Estimated by a model fitted to DFT

Al(111) on SnO2(101) (rutile structure) by surrogate r2SCAN+rVV10 (remark: this method failed a lab check: a work of adhesion's change between two substrates) -> work of separation 3.51 J/m²
Pd2Si (10-10) (P-62m)/Be (10-11) (P6_3/mmc) stack by surrogate r2SCAN+rVV10 -> work of separation 3.27 J/m²
Ac (110) (Fm-3m)/TaSi2 (10-10) (P6_422) stack by surrogate r2SCAN+rVV10 -> work of separation 2.54 J/m²
YRh2 (110) (Fd-3m)/Pa (110) (I4/mmm) stack by surrogate r2SCAN+rVV10 -> work of separation 4.84 J/m²
Fd-3m Bi2Ru2O7(111) on Fm-3m CdF2(111) by surrogate r2SCAN+rVV10 (remark: this method failed a lab check: work of separation) -> work of separation 1.38 J/m²
MoP (0001) (P-6m2)/Y2C (0001) (R-3m) stack by surrogate r2SCAN+rVV10 -> work of separation 3.45 J/m²
P63mc Ru7B3(10-10) on P2/c ScNbO4(010) by surrogate r2SCAN+rVV10 (remark: this method failed a lab check: work of separation) -> work of separation 1.33 J/m²
TiRu (100) (Pm-3m)/LaAsTe (100) (Pnma) stack by surrogate r2SCAN+rVV10 (remark: this method failed a lab check: work of separation) -> work of separation 2.72 J/m²
LaCu2 (0001) (P6/mmm)/V6C5 (0001) (P3_112) stack by surrogate r2SCAN+rVV10 -> work of separation 3.68 J/m²
Pa (110) (I4/mmm)/SrSn (111) (Cmcm) stack by surrogate r2SCAN+rVV10 -> work of separation 1.79 J/m²
ScNbO4 (110) (P2/c)/GdGaO3 (100) (Pnma) stack by surrogate r2SCAN+rVV10 -> work of separation 2.32 J/m²
Sr2Nb5O9 (001) (P4/mmm)/BaS (100) (Fm-3m) stack by surrogate r2SCAN+rVV10 (remark: this method failed a lab check: work of separation) -> work of separation 0.65 J/m²
LaZn (100) (Pm-3m)/ZrGe (110) (Pnma) stack by surrogate r2SCAN+rVV10 -> work of separation 2.37 J/m²
PdGa (100) (P2_13)/PtAl (100) (P2_13) stack by surrogate r2SCAN+rVV10 -> work of separation 3.24 J/m²
ThRh3 (100) (Pm-3m)/Na (110) (Im-3m) stack by surrogate r2SCAN+rVV10 -> work of separation 1.7 J/m²
Cmcm BaPd(111) on P63/mmc AgAlO2(11-20) by surrogate r2SCAN+rVV10 (remark: this method failed a lab check: work of separation) -> work of separation 1.4 J/m²
Nb3Sn (111) (Pm-3n)/Si3N4 (0001) (P6_3/m) stack by surrogate r2SCAN+rVV10 (remark: this method failed a lab check: work of separation) -> work of separation 3.66 J/m²
Y2C (10-14) (R-3m)/CoAl (100) (Pm-3m) stack by surrogate r2SCAN+rVV10 -> work of separation 3.67 J/m²
Ti5Se4 (100) (I4/m)/Ta3Al2C (110) (P4_132) stack by surrogate r2SCAN+rVV10 -> work of separation 1.54 J/m²
SrPd2 (100) (Fd-3m)/BiOCl (001) (P4/nmm) stack by surrogate r2SCAN+rVV10 (remark: this method failed a lab check: work of separation) -> work of separation 0.81 J/m²
Fm-3m Rh(100) on Pnma PtSi(101) by surrogate r2SCAN+rVV10 -> work of separation 4.1 J/m²
Cmc21 K2Se3(100) on Fd-3m La2Zr2O7(110) by surrogate r2SCAN+rVV10 -> work of separation 0.46 J/m²
Ti3AlN (111) (Pm-3m)/AuSn4 (001) (Ccce) stack by surrogate r2SCAN+rVV10 -> work of separation 2.46 J/m²
Zr (10-10) (P6_3/mmc)/CoGe2 (110) (Cmce) stack by surrogate r2SCAN+rVV10 -> work of separation 3.79 J/m²
CdGeAs2 (101) (I-42d)/HfSiO4 (100) (I4_1/amd) stack by surrogate r2SCAN+rVV10 -> work of separation 0.51 J/m²
HgIn (10-14) (R-3m)/SnWO4 (010) (Pnna) stack by surrogate r2SCAN+rVV10 (remark: this method failed a lab check: work of separation) -> work of separation 0.54 J/m²
MgAg (100) (Pm-3m)/As (0001) (R-3m) stack by surrogate r2SCAN+rVV10 -> work of separation 0.9 J/m²
LuS (100) (Fm-3m)/Cu3VSe4 (110) (P-43m) stack by surrogate r2SCAN+rVV10 (remark: this method failed a lab check: work of separation) -> work of separation 0.88 J/m²
Ni2B (211) (I4/mcm)/CuGaSe2 (110) (I-42d) stack by surrogate r2SCAN+rVV10 (remark: this method failed a lab check: work of separation) -> work of separation 1.74 J/m²
Th2N2Te (101) (I4/mmm)/KF (100) (Fm-3m) stack by surrogate r2SCAN+rVV10 -> work of separation 0.69 J/m²
Im-3m Cr(110) on Pnnm RuSb2(010) by surrogate r2SCAN+rVV10 (remark: this method failed a lab check: work of separation) -> work of separation 2.57 J/m²
Ta2C (10-10) (P-3m1)/CaSb2O6 (11-20) (P-31m) stack by surrogate r2SCAN+rVV10 (remark: this method failed a lab check: work of separation) -> work of separation 5.2 J/m²